Surrogate-model predictions

formula & functional & remark & ideal work of separation [J/m²] \\
\hline
copper(001)/Si-terminated cobalt monosilicide (111) (FeSi type) & ML-estimated r2SCAN+rVV10 & this method has passed no lab check, and failed one on pairs that react & 3.31 \\
PdCoO₂(011̄5) covered by tungsten carbide (101̄1) & ML-estimated r2SCAN+rVV10 & - & 3.53 \\
palladium(111) covered by Pd₃Te₂(021) & ML-estimated r2SCAN+rVV10 & - & 2.44 \\
YPt₂(110) covered by potassium(100) & ML-estimated r2SCAN+rVV10 & - & 0.94 \\
Fm-3m ScB12(110) on P42/mnm RuO2(100) & ML-estimated r2SCAN+rVV10 & - & 4.23 \\
Cmcm ZrSi2(001) on Pnma Pt3Ge2(101) & ML-estimated r2SCAN+rVV10 & - & 2.7 \\
germanium(111) covered by Ba₂ZnN₂(101) & ML-estimated r2SCAN+rVV10 & - & 0.71 \\
beryllium(101̄1) covered by palladium monotelluride (101̄0) & ML-estimated r2SCAN+rVV10 & - & 1.72 \\
Ru₂Si(001) covered by PtTe(0001) & ML-estimated r2SCAN+rVV10 & - & 1.57 \\
Y₂BiO₂(101) covered by zirconium dodecaboride (100) & ML-estimated r2SCAN+rVV10 & - & 1.81 \\
nickel subsulfide (101̄1) covered by scandium antimonide (100) & ML-estimated r2SCAN+rVV10 & - & 1.61 \\
Ba₃In₂O₆(001) covered by potassium aurate (010) & ML-estimated r2SCAN+rVV10 & - & 0.3 \\
tantalum nitride (112̄0) (P6̄m2) covered by Nb₂₁S₈(110) & ML-estimated r2SCAN+rVV10 & - & 4.35 \\
Pm-3m VIr3(100) on P63mc BeO(10-10) & ML-estimated r2SCAN+rVV10 & this method failed a lab check: work of separation & 1.73 \\
zinc monoarsenide (100) covered by niobium phosphide (001) & ML-estimated r2SCAN+rVV10 & this method failed a lab check: work of separation & 2.68 \\
PdCu₃(100) covered by LaRh(010) & ML-estimated r2SCAN+rVV10 & - & 2.52 \\
nickel germanide (011) covered by ruthenium(101̄1) & ML-estimated r2SCAN+rVV10 & - & 3.58 \\
dititanium oxide (011̄1) covered by Mo₃B₂(110) & ML-estimated r2SCAN+rVV10 & - & 4.55 \\
I-4 Ni3P(100) on Pnma Rb2ZnCl4(010) & ML-estimated r2SCAN+rVV10 & this method failed a lab check: work of separation & 0.55 \\
potassium hydride (110) covered by zinc tin phosphide (110) & ML-estimated r2SCAN+rVV10 & - & 1.25 \\
magnesium bromide (0001) covered by hafnium pentatelluride (010) & ML-estimated r2SCAN+rVV10 & this method failed a lab check: work of separation & 0.16 \\
lithium zinc nitride (100) covered by niobium diarsenide (201̄) & ML-estimated r2SCAN+rVV10 & this method failed a lab check: work of separation & 1.25 \\
F-43m LiAlSi(100) on I-42d MgSiAs2(101) & ML-estimated r2SCAN+rVV10 & - & 1.63 \\
trivanadium silicide (110) covered by CuAl(001) & ML-estimated r2SCAN+rVV10 & - & 4.05 \\
P63/mmc Ru(10-11) on Pm-3m PrMg(111) & ML-estimated r2SCAN+rVV10 & - & 3.69 \\
YNiSb(110) covered by zinc oxide (0001)A & ML-estimated r2SCAN+rVV10 & - & 2.43 \\
silver(111)/tantalum monoboride (111) (CrB type) & ML-estimated r2SCAN+rVV10 & this method has passed no lab check, and failed one on pairs that react & 2.52 \\
indium(101)/tungsten monoboride (110) (α-MoB type) & ML-estimated r2SCAN+rVV10 & this method has passed no lab check, and failed one on pairs that react & 1.87 \\
palladium diantimonide (111) covered by beryllium(0001) & ML-estimated r2SCAN+rVV10 & - & 2.38 \\
P63/mmc Pm(0001) on Fm-3m PmPo(100) & ML-estimated r2SCAN+rVV10 & - & 1.7 \\
hafnium(101̄0) covered by chromium monoboride (111) & ML-estimated r2SCAN+rVV10 & - & 4.76 \\
R-3m MgCN2(01-12) on P4/nmm BaHCl(001) & ML-estimated r2SCAN+rVV10 & - & 0.3 \\